Rough figures, taken from calculations and perturbed at random.

The approximate r²SCAN (VASP, unrelaxed) functional places the segregation energy from the bulk for B substituting for Si in plane 2 (site 5, 4 Si neighbors) at the a-Ti₀.₅₀Si₀.₅₀/Si interface, wide sample 6 at about -0.79 eV.
Method: approximate DFT-HSE06; property: energy relative to the main interface site (in place of Si, in the interior of Si); structure: the Si₀.₅Ge₀.₅/Si(001) heterojunction with C on an interfacial Ge or Si site (impurity sheet density 1.69×10¹⁴ cm⁻²) (remark: the alloy is an ordered stand-in); value: about 0.08 eV.
The approximate r²SCAN+rVV10 with HSE06 band edges valence offset (film less substrate) for P63/mmc SrAgP(10-12) on P41212 MgAs4(101) is 0.8 eV.
In approximate r²SCAN+rVV10 with HSE06 band edges, the valence offset (film less substrate) associated with P-31m SrSb2O6(10-12) on P3121 Se(10-10) is about -1.97 eV.
We consider vacancy-assisted diffusion of substitutional Y on Ga sites in β-Ga₂O₃ (triply negative) (remark: r2SCAN's barrier changed by +0.34 eV from the smaller supercell to the larger, so it may not be converged in the cell's size; In r2SCAN a form with the empty site further from the guest, or the host further rearranged, lies up to 0.2 eV below the lowest compact form), for which the approximate DFT-r2SCAN upper bound on the migration barrier (within the (1 0 0) plane) is about 2.89 eV.
For Si on Hf's site next to Ti on Hf's site in HfSiO4 (I41/amd), the binding energy (positive if they attract) (between neutral defects) expected from approximate DFT-HSE06 is about -0.2 eV.
In this work, the metastable transition level below conduction band (-1/-2) for V_Si in zircon-type HfSiO₄ (remark: v_Si can rearrange into a lower defect) at the approximate DFT-HSE06 level is 3.75 eV.
What does approximate DFT-HSE06 give for the shift of the band offsets (In0.5Al0.5As less InP) of the In₀.₅Al₀.₅As/InP(001) heterojunction with an interfacial Cl interstitial (impurity sheet density 1.43×10¹⁴ cm⁻²) (remark: a nearly equal site gives another shift)? about -0.08 eV.
